Predictions of a model fitted to DFT for known or invented materials (not simulated directly).

Calculations on Ge3H8N4O2S (space group P-1) with ML-r²SCAN+rVV10 yield an estimated bandgap energy of 3.43 eV.
With ML-r²SCAN, we obtain for BaAgSn3 (space group I4mm) an estimated bandgap energy of 0.00 eV.